ML-r²SCAN+rVV10, averaged at 300 K predicts that PbSn3Te4O16F8 (P1) has a ⟨m_h*⟩ of 8.6 m0.